Surrogate-model predictions

hexagonal ZnO(11$\bar{2}$0) with an orthorhombic CrB$_{4}$(100) overlayer by ML-predicted r2SCAN+rVV10 (remark: this method failed a lab check: work of separation) -> ideal work of separation 2.8 J/m²